ML-RPBE predicts that the (20-1) surface of Y5Rh2O12 (C2/m) has an Ead of S using RPBE of 0.35 eV. ML-r2SCAN gives the (101̄4) facet of Mn₃FeGe₄ (R3) a r²SCAN adsorption energy of O of -0.20 eV. an ML model of the study of adsorption in HSE06 (starting from r2SCAN's structures) predicts that the (131) facet of YMoB₃ (Cmcm) has a HSE06 adsorption energy of O of -2.45 eV. ML-BEEF-vdW, on RPBE's structures predicts that the (112) surface of Ta7Mn18Al5Co7Sn (I4/mmm) has a ΔE_ads of H* (DFT, BEEF-vdW) of -0.74 eV. an ML model of the study of adsorption in HSE06+D4 (starting from r2SCAN's structures) predicts that the (114) surface of SrPd12 (I4/mmm) has a ΔE_ads of N (HSE06-D4) of 0.08 eV. ML-RPBE predicts that the (001) surface of LaTi2Pd (Cmcm) has an Ead of N using RPBE of -2.80 eV. ML-RPBE predicts that the (100) facet of Tm₃AsS₃ (P2₁3) has an Ead of N using RPBE of 0.82 eV. ML-RPBE predicts that the (110) facet of Heusler Ru₂FeSn has an Ead of N using RPBE of -0.53 eV. ML-r2SCAN gives the (110) facet of Ti₃Ga₈Ir₁₇ (Cmcm) a r²SCAN adsorption energy of F of -0.94 eV. ML-RPBE predicts that the (130) facet of ZnPtSnS₂ (Cmc2₁) has an adsorption energy of OH calculated with the RPBE functional of 0.23 eV. ML-RPBE predicts that the (0001) surface of Hf2Zr3N4 (P-3m1) has an adsorption energy of CO calculated with the RPBE functional of -2.63 eV. an ML model of the study of adsorption in HSE06+D4 (starting from r2SCAN's structures) predicts that the (210) facet of CoNi₄Be₂Bi (P4/nmm) has a ΔE_ads of O (HSE06-D4) of -0.55 eV. ML-RPBE predicts that the (112) surface of La2Co3RuAs4 (P-4m2) has an Ead of N using RPBE of 0.03 eV. ML-RPBE gives the (111) facet of Ca₂Al₃ (Cmcm) an Ead of C using RPBE of 2.21 eV. ML-RPBE gives the (110) facet of Pt₁₃Ga₅ (C2/m) an Ead of N using RPBE of 0.95 eV. ML-RPBE predicts that the (111) facet of InAs₄Sb (F4̄3m) has an Ead of H using RPBE of -0.05 eV. ML-RPBE gives the (110) facet of Mg₂Tc (P4/nmm) an Ead of C using RPBE of 2.14 eV. ML-r2SCAN gives the (101̄1) facet of MgGe₂ (P6/mmm) a r²SCAN adsorption energy of H of 0.08 eV. ML-RPBE gives the (011) facet of SrHf₈C₂N₈ (P2/c) an Ead of H using RPBE of -0.24 eV. an ML model of the study of adsorption in HSE06 (starting from r2SCAN+rVV10's structures) predicts that the (111) facet of Pa₁₀Se₁₉ (P4₂/n) has a HSE06 adsorption energy of O of -1.65 eV. an ML model of the study of adsorption in HSE06+D4 (starting from r2SCAN's structures) predicts that the (110) surface of Rh6AgIn5 (Cmmm) has a ΔE_ads of H (HSE06-D4) of -0.71 eV. ML-RPBE gives the (100) facet of Sc₄Si₃ (I4̄3d) an Ead of C using RPBE of 1.59 eV. ML-RPBE gives the (001) facet of TcAl₄ (Fmmm) an Ead of H using RPBE of -0.29 eV. ML-r2SCAN gives the (100) facet of Ga₄Co₂C (Fd3̄m) a r²SCAN adsorption energy of H of -0.54 eV. ML-r2SCAN predicts that the (110) surface of Na3AsSe4 (I-43m) has a r2SCAN Ead(OOH) of 3.82 eV. an ML model of the study of adsorption in HSE06+D4 (starting from r2SCAN+rVV10's structures) gives the (100) facet of V₃Ga (Pm3̄n) a ΔE_ads(CO) at the HSE06-D4 level of -3.21 eV. ML-RPBE gives the (011) facet of FePd₃Si₄ (Pm) an adsorption energy of CO calculated with the RPBE functional of -0.93 eV. ML-r2SCAN predicts that the (001) facet of Sr₃Ga₃Al (C2/m) has a r²SCAN adsorption energy of H of -0.50 eV. ML-RPBE gives the (101) surface of ZrCo3 (Cmcm) an Ead of O using RPBE of -1.59 eV. ML-BEEF-vdW, on RPBE's structures gives the (100) facet of FeGa (Pm3̄m) a CO adsorption energy (BEEF-vdW) of -1.31 eV. ML-RPBE predicts that the (012) facet of CoNi₃Ga₄ (P2₁/m) has an Ead of H using RPBE of -0.28 eV. an ML model of the study of adsorption in HSE06+D4 (starting from r2SCAN's structures) gives the (111) facet of In₃GaO₆ (Ia3̄) a ΔE_ads of H (HSE06-D4) of -0.94 eV.